| Formula | Theory | Remark | n-SBH [eV] |
|---|---|---|---|
| monolayer MoS2 on NiTe2 | ML-r2SCAN+rVV10 with HSE06 band edges | this method failed a lab check | 0.54 |